Estimates, from a fitted model

For each compound: ML-estimated elastic constant C44 [GPa]; ML-estimated bulk modulus [GPa]; ML-estimated hardness [GPa]; ML-estimated thermal conductivity λ [W/(m K)]
TbNi₂Al₂N 80 150 9.2 22.2
RbTaCl₆ 4.8 10 0.94 0.73
Si2Cd (P41212) 37 69 5.4 10.1
Mn₁.₅V₁.₅Ir 120 200 7.4 11.5
Zn0.74Fe0.18Mg0.016Sr0.064Al1.99O4 140 210 13.4 6.5
FeCo₃SiPd 100 210 4.61 34.9
Sr₃SnF₈ (Fm-3m) 27 65 2.37 1.48
Sc₅Ge₃ 65 90 7.2 3.56
Cs₃MgIF₄ 11 25 1.16 0.67
Tl0.99Rb0.01H 7.7 19 0.59 15.2
Tm₀.₀₃Er₀.₉₇ 28 45 0.53 9.5
Tl2Se3 11 22 0.60 0.54
Fe₂.₉₂₅Sr₀.₀₇₉₄Ba₀.₀₀₁₆Mg₀.₀₆₉Al₁.₉Si₃O₁₂ 90 180 13.8 4.30
SrMg₀.₆₆Nb₀.₃₄O₃ 78 130 9.0 2.54
ZnGa 33 68 1.94 74
Ca0.5Y0.5 25 28 0.50 31.7
Sm(SH)₃ 20 35 1.96 1.45
Re₃Si 130 330 13.7 13.7
AgBi 6.6 50 0.73 17.4
MnCu2Ge 69 110 2.87 23.5
Ga0.92Cu0.08 36 65 3.23 46.4
Ti(WO₄)₂ (P2₁3) 28 80 5.2 3.69
Ga₂LuNi₂Si 66 130 7.1 21.6
Au0.3Ni0.7 80 180 2.29 63